Estimates for ideal, clean interfaces

[ML-predicted r2SCAN+rVV10] Pnnm CrB4(101) on P4mm BaTiO3(100) (remark: this method failed a lab check: work of separation): work of separation W_sep = 1.8 J/m^2
[ML-predicted r2SCAN+rVV10] Fe2B(101) covered by Ti3InN(100): work of separation W_sep = 4 J/m^2
[ML-predicted r2SCAN+rVV10] Nb3Te4(10-10) covered by LuRh2(110): work of separation W_sep = 2.4 J/m^2
[ML-predicted r2SCAN+rVV10] I4/mmm Mn2Au(001) on P4/nmm PrSF(001) (remark: this method failed a lab check: work of separation): work of separation W_sep = 1.4 J/m^2
[ML-predicted r2SCAN+rVV10] CuAu(110) covered by δ-NbN(100): work of separation W_sep = 1.8 J/m^2
[ML-predicted r2SCAN+rVV10] ZrSi2(010) covered by BaPd(111): work of separation W_sep = 2.5 J/m^2
[ML-predicted r2SCAN+rVV10] P63/mmc Hf(10-11) on Pmmn Ag3Sn(021): work of separation W_sep = 2.9 J/m^2
[ML-predicted r2SCAN+rVV10] Ba(110) on B-ended ReB2(0001) (rhenium diboride structure) (remark: this method has passed no lab check, and failed one on pairs that react): work of separation W_sep = 2.3 J/m^2
[ML-predicted r2SCAN+rVV10] Fm-3m Pt(100) on R-3m CuRhO2(01-12) (remark: this method failed a lab check: work of separation): work of separation W_sep = 2.5 J/m^2
[ML-predicted r2SCAN+rVV10] cubic TaN(100) covered by Sr3SnO(100): work of separation W_sep = 1.3 J/m^2
[ML-predicted r2SCAN+rVV10] Ti5Te4(110) covered by HoS(100): work of separation W_sep = 0.8 J/m^2
[ML-predicted r2SCAN+rVV10] Xe(111) covered by AgCuS(001): work of separation W_sep = 0.2 J/m^2
[ML-predicted r2SCAN+rVV10] AlGaAs2(112) [zincblende (110)] covered by CuAu3(110) (remark: this method failed a lab check: work of separation): work of separation W_sep = 1.7 J/m^2
[ML-predicted r2SCAN+rVV10] BaAgP(11-20) covered by Cu(111) (remark: this method failed a lab check: work of separation): work of separation W_sep = 1.9 J/m^2
[ML-predicted r2SCAN+rVV10] R-3c NdAlO3(11-20) on Pnma YAlO3(100): work of separation W_sep = 3.1 J/m^2
[ML-predicted r2SCAN+rVV10] Pnma IrGe(011) on Fd-3m Bi2Sn2O7(110) (remark: this method failed a lab check: work of separation): work of separation W_sep = 1.3 J/m^2
[ML-predicted r2SCAN+rVV10] LaCuO3(11-20) covered by PdCu3(100): work of separation W_sep = 2.6 J/m^2
[ML-predicted r2SCAN+rVV10] Cr(110) covered by Ac(111): work of separation W_sep = 2.4 J/m^2
[ML-predicted r2SCAN+rVV10] ScTe(10-10) covered by Ho(10-11): work of separation W_sep = 1.3 J/m^2
[ML-predicted r2SCAN+rVV10] TaRuSb(100) covered by Li(110) (remark: this method failed a lab check: work of separation): work of separation W_sep = 1.9 J/m^2
[ML-predicted r2SCAN+rVV10] tetragonal zirconia-structured HfO2(101) covered by Fe(110) (remark: this method failed a lab check: a work of adhesion's change between two substrates): work of separation W_sep = 1.8 J/m^2
[ML-predicted r2SCAN+rVV10] Pm-3m TmMg(100) on Pnma YCrO3(001) (remark: this method failed a lab check: work of separation): work of separation W_sep = 3.2 J/m^2
[ML-predicted r2SCAN+rVV10] AlInN2(010) [wurtzite (10-10)] covered by TlF(100): work of separation W_sep = 0.7 J/m^2
[ML-predicted r2SCAN+rVV10] CuAu3(110) covered by WSi2(001): work of separation W_sep = 2.9 J/m^2